# Properties predicted by machine learning (not first-principles results)

Task: estimate the ML-r2SCAN with HSE06 band edges result for HfPt3 deposited on In2AsP(001) (remark: this method failed a lab check).
Answer: φBn 0.04 eV

Q: What does ML-r2SCAN+rVV10 give for amorphous HfO2-TiO2-Al2O3 (molar ratio 51.4:36.9:11.7) (remark: a learned potential made the glass)?
A: The ΔE_form is -3.50 eV/atom.

Q: What does ML-r2SCAN meta-GGA give for Sc4Mo5C9 (C2/m, monoclinic)?
A: The bulk modulus B is 244 GPa.

Task: estimate the ML-r2SCAN meta-GGA result for Mg and Au on each other's sites in Au2Mg (Pnma, orthorhombic) (charge: 0).
Answer: swap energy ΔE_swap for two nearby atoms 0.87 eV